Estimated by a model fitted to DFT

## TiSe2(0001) grown on ScNi2(111)
ML-r²SCAN+rVV10 results
interfacial work of separation: 2.17 J/m^2